Source of all values: a machine-learned model estimating the named method's output, not calculations or measurements. Some random noise has been added.

In ML-estimated r2SCAN, the dopant segregation energy (positive if the dopant prefers the semiconductor interior to every interface site) associated with the Er/Si(001) heterointerface hosting substitutional Al on the Si site (remark: an idealized interface) is -1.2 eV.
ML-estimated r2SCAN predicts the minimum segregation energy (interface minus semiconductor interior, at the most favourable site) for the MoNi3 (relaxed from COD 1522820)/Ge(111) interface with an interstitial Cu atom (remark: an idealized interface) to be about -1.7 eV.
The trapping energy (energy released when the neutral cluster binds one more neutral interstitial) obtained with ML-estimated HSE06 for the complex formed when interstitial F joins a vacancy with one As on neighbouring lattice sites in germanium is 1.7 eV.
With ML-estimated HSE06, the defect-pair binding energy for a single Zr atom replacing Ge and a single Ag interstitial side by side in quartz-type GeO2 (remark: all defects neutral) is about 0.7 eV.
With exchange and correlation described by ML-estimated r2SCAN, the interface segregation energy (lowest-energy interface site minus semiconductor bulk site) for interstitial Co at the junction of Ti2Cu3 and Si(110) (remark: an idealized interface) is about -2.5 eV.
For the pairwise binding energy of Re on the Si sublattice with a single Au atom replacing Si as its nearest neighbour in SiC (P63mc) (remark: all defects neutral), ML-estimated HSE06 yields 1.4 eV.
With exchange and correlation described by ML-estimated HSE06, the incremental binding energy (separate cluster and interstitial minus the combined complex, all neutral) for the complex formed when an interstitial N atom joins a vacancy with two Se on neighbouring lattice sites in silicon is 3.3 eV.
Property: segregation energy (minimum dopant energy over interface sites minus its energy within the semiconductor); system: S occupying one Si site at the junction of W5Si3 and Si(111) (remark: an idealized interface); ML-estimated r2SCAN value: -2.3 eV.
